AgErCr₄Se₈ (F4̄3m), at a temperature of 300 K by ML-r2SCAN => 100 × κC/(κP + κC) 4.6
CoCrMoO₄ (Imma) by ML-r2SCAN+U => predicted direct band gap 2.00 eV
Al₂Co₂Ge₄S₇ (Cc) by ML-r2SCAN => minimal lattice thermal conductivity (k_min) 0.93 W/m-K
Li₂Cr₃S₄ (P1) by ML-r2SCAN shifted to the HSE06 gap => coefficient of direct absorption for 589 nm light 3.6 per μm